| formula | method | remark | work of separation [J/m²] |
|---|---|---|---|
| TiAl(101) on top of TaC(110) | ML-r²SCAN+rVV10 | this method failed a lab check | 4.55 |